Machine-learning estimates, not calculations

{"compound": "polar orthorhombic hafnium dioxide", "space_group": "Pca21", "system": "(Co(i)–Lu(Hf)) defect complex", "method": "estimated hybrid DFT (HSE06)", "Eb for (Lu(Hf)-Co(i))⁴⁻ from Lu(Hf)¹⁻ + Co(i)³⁻ (energy released on pairing) [eV]": -0.04}
{"compound": "sapphire (aluminium oxide)", "system": "(Cu(Al)–Ba(Al)) defect complex", "method": "surrogate hybrid DFT (HSE06)", "Eb for (Ba(Al)-Cu(Al))²⁺ from Ba(Al)¹⁺ + Cu(Al)¹⁺ (energy released on pairing) [eV]": 1.09}
{"compound": "3C-carborundum", "space_group": "F-43m", "system": "(S(Si)–Cl(C)) defect complex", "method": "surrogate hybrid DFT (HSE06)", "Eb for EF at the VBM (energy released on pairing) [eV]": -2.04}
{"compound": "hexagonal gallium mononitride", "system": "(V(N)–In(Ga)) defect complex", "method": "surrogate hybrid DFT (HSE06)", "Eb for (In(Ga)-V(N))³⁺ from In(Ga)⁰ + V(N)³⁺ (energy released on pairing) [eV]": 0.08}